Estimates from a network trained on simulations for real and hypothetical materials (not calculations):

ML-r2SCAN+rVV10 run on S13H9ReF5N [Pc, No. 7] finished: effective mass (holes) = 8.9 m_e
ML-r2SCAN+rVV10 run on Ca4(O2)F6 [Cmmm] finished: effective mass (holes) = 6.8 m_e
ML-r²SCAN run on sodium cadmium sulfate [R-3m, No. 166] finished: effective mass (holes) = 3.03 m_e
ML-r2SCAN+U+rVV10 run on Bi4FeAl7O18 [P2] finished: effective mass (holes) = 4.8 m_e
ML-r²SCAN run on GdGaCO [R-3m] finished: effective mass (holes) = 0.62 m_e
ML-r2SCAN+rVV10, averaged at 300 K run on MoP2S2 [P-3m1, No. 164] finished: mean hole effective mass m_h* = 0.95 m_e
ML-r2SCAN+rVV10 run on Cu2InAlTe4 [I-42m] finished: effective mass (holes) = 0.50 m_e
ML-r²SCAN run on Y4GaN5 [P21/c, No. 14] finished: effective mass (holes) = 0.98 m_e
ML-r2SCAN+U run on Zn15NiW8O32 [P1, No. 1] finished: effective mass (holes) = 3.3 m_e
ML-r²SCAN run on In4Al2O9 [P-3c1, No. 165] finished: effective mass (holes) = 2.99 m_e
ML-r²SCAN run on Ba4Ge3O10 [P622, No. 177] finished: effective mass (holes) = 13.8 m_e
ML-HSE06 with spin-orbit coupling where it matters, averaged at 300 K, over all directions run on La2SiO4 [Pc, No. 7], carriers: holes finished: ⟨m_h*⟩ (HSE06) = 1.03 m_e
ML-r2SCAN+rVV10 run on Zn5Cd2Hg2Se5S4 [I-42m, No. 121] finished: effective mass (holes) = 0.70 m_e
ML-r2SCAN+U run on Ag2MgCoF7 [Imma, No. 74] finished: effective mass (holes) = 16.6 m_e
ML-r2SCAN+U+rVV10 run on Na4CaMn4Br6Cl8 [R3, No. 146] finished: effective mass (holes) = 6.3 m_e
an ML model of a calculation of effective masses (r2SCAN on HSE06's structure, without spin-orbit coupling) run on LiBC4N4 [P-43m] finished: mean hole effective mass m_h* = 9.3 m_e